Estimates, from a fitted model

For each compound: ML-estimated phonon thermal conductivity [W/mK]; ML-estimated volume per atom [Å³/atom]
Y₃GeSbTe₇ is 0.70 30
SnGeTe₃ is 0.8 31
Ca2Sc12As7 is 3.8 21
CuCdGaSe3 is 2.9 24
Ga₂FeTe is 2.5 19.3
Sr₅In₂Sn₆ is 1.1 32
NdAlAg₂ is 1.5 21
FeSb6Rh is 2.8 24
Tb5(SrAs)2 is 2.0 31
CaGa₂P₂ is 7.4 21
orthorhombic Sm₅Al₂Sb₆ (#62) is 2.9 29
tetragonal NiGaTe₂ (#122) is 4.1 24
CaMg2Pt2 is 3.2 20
ScAgS₂ is 1.4 19.9
CaSiP2 is 5.4 21
Nb₀.₈₄₂₈Pt₀.₀₁₇₂CoSb is 4.2 17.7
ErCrSb (F-43m) is 4.6 22
Ca5Ga2O6 is 4.7 15.0
Ga₂P₆Ca₅ is 2.5 22
Sr₀.₉₂Ag₂Te₂Pb₀.₀₈ is 0.43 28
TiRe₀.₉₂S₀.₀₈Si is 10 14.4
NiP₆S is 11 17.1
BaInCuSe3 is 0.9 27
Eu₀.₉₆Fe₄P₀.₂₃₈₈Sb₁₁.₇₀₁₂ is 1.6 22
ErNi2Te3 is 2.0 22
In₀.₂₁Ga₀.₇₉P is 40 21
cubic ZnSe₀.₉₇Te₀.₀₃ (#216) is 12 23
BaNaYS3 is 2.4 25
ZrCo₀.₈₃Ir₀.₁₇Sb is 10 18.9
ZnSiSb₂ is 11 27
monoclinic In₂OI (#12) is 1.5 26
Ca₅B₂F₆ is 4.2 15.9